Surrogate-model predictions

estimated r2SCAN gives the Ca_Al-V_Al pair with charge -4 in zinc-blende AlAs a migration barrier of 2.13 eV.

ML-r2SCAN predicts that the +1 state of the interstitial Ni atom in HfSiO4 (space group I41/amd) (zircon-type) has a rate-limiting migration barrier of 0.47 eV.

ML-estimated r2SCAN gives Co_Si–V_Si pair, q = +1 in Si (space group Fd-3m) (diamond-cubic) a hopping barrier for long-range diffusion of 1.36 eV.

ML-r2SCAN predicts that C on the O site paired with a O vacancy with charge 0 in ZrO2 (space group P42/nmc) (tetragonal) has a migration barrier of 2.23 eV.

ML-predicted r2SCAN predicts that the 0 state of Mo on Sc moving with a neighbouring V_Sc in Sc2O3 (space group Ia-3) (bixbyite) has a migration barrier of 3 eV.

ML-estimated r2SCAN predicts that Zr migration by the vacancy mechanism in CaF2 (space group Fm-3m) (fluorite-type, on Ca's site, paired with a vacancy of Ca, charge 0) has a diffusion barrier of 2.79 eV.

estimated r2SCAN gives vanadium migration by the interstitial mechanism in SiC (space group F-43m) (3C, charge +2) a migration barrier of 2.82 eV.

surrogate HSE06 gives interstitial Nb in the +5 charge state in Al2O3 (space group C2/m) (θ-phase) a rate-limiting migration barrier of 2.25 eV.

surrogate r2SCAN gives the S interstitial [-2] in GaAs (zinc-blende) a long-range migration barrier of 1 eV.

surrogate r2SCAN gives migration of interstitial Pt in YOF (space group R-3m) (rhombohedral, charge 0) a long-range migration barrier of 1.49 eV.

ML-estimated r2SCAN gives the +1 state of the Bi interstitial in GeO2 (space group P3121) (α-quartz) an energy barrier for diffusion (excluding formation) of 0.86 eV.

ML-r2SCAN predicts that the -2 state of Sn_Zn–V_Zn pair in wurtzite ZnO has a migration barrier of 1.29 eV.

surrogate r2SCAN gives the Cr interstitial [+1] in anatase TiO2 a hopping barrier for long-range diffusion of 0.96 eV.

ML-estimated r2SCAN predicts that Cu atom at an interstitial site with charge +2 in bulk hexagonal BN has an activation energy for migration of 0.25 eV.

estimated HSE06 gives Si_int(+2) in β-Ga2O3 an activation energy for migration of 1.04 eV.

estimated r2SCAN gives F_O with a neighbouring V_O in charge state +1 in SrTiO3 (tetragonal) a migration enthalpy of 1.9 eV.

ML-estimated r2SCAN predicts that interstitial K diffusion in InP (space group F-43m) (zinc-blende, charge +1) has an activation energy for migration of 1.17 eV.

ML-predicted HSE06 predicts that vacancy-mediated Mn_Zn (V_Zn partner) carrying total charge 0 in zinc-blende ZnSe has a migration barrier of 1.56 eV.

surrogate r2SCAN gives interstitial Sb atoms carrying total charge +5 in orthorhombic YF3 an energy barrier for diffusion (excluding formation) of 2.55 eV.

surrogate r2SCAN predicts that Pt migration by the interstitial mechanism in AlN (space group P63mc) (wurtzite, charge +2) has a migration barrier of 1.79 eV.

ML-predicted r2SCAN gives Co migration by the interstitial mechanism in GaN (space group P63mc) (wurtzite, charge 0) an energy barrier for diffusion (excluding formation) of 0.7 eV.

ML-r2SCAN gives the Co interstitial in charge state +3 in germanium a migration enthalpy of 0.7 eV.

surrogate r2SCAN gives the Sb interstitial carrying total charge +1 in LaAlO3 (space group R-3c) (rhombohedral) a long-range migration barrier of 1.13 eV.

surrogate r2SCAN gives Ni on Zn moving with a neighbouring V_Zn [-2] in ZnS (zinc-blende) an energy barrier for diffusion (excluding formation) of 1.37 eV.

estimated r2SCAN gives interstitial H diffusion in SiO2 (space group P3221) (α-quartz, charge +1) a migration barrier of 0.54 eV.

surrogate HSE06 predicts that interstitial As diffusion in WSe2 (space group P63/mmc) (bulk 2H, charge -1) has a migration enthalpy of 1.12 eV.

ML-predicted r2SCAN predicts that W_i(0) in InGaAs2 (ordered zinc-blende) has a rate-limiting migration barrier of 0.91 eV.

ML-r2SCAN predicts that As migration by the interstitial mechanism in C (space group Fd-3m) (diamond-cubic, charge -1) has a migration barrier of 4.01 eV.

surrogate HSE06 gives La substituting Zn and migrating via a Zn vacancy carrying total charge -1 in ZnTe (zinc-blende) a migration enthalpy of 1.64 eV.

surrogate r2SCAN predicts that Mn in interstitial configuration, q = +3 in orthorhombic Si2N2O has an activation energy for migration of 0.62 eV.

ML-HSE06 predicts that Mn_In bound to a nearest-neighbour In vacancy [-1] in In2O3 (space group Ia-3) (bixbyite) has a migration barrier of 2.56 eV.

ML-predicted r2SCAN predicts that vacancy-mediated Zr diffusion in TaC (space group Fm-3m) (rock-salt, on Ta's site, paired with a vacancy of Ta) has a migration barrier of 4.98 eV.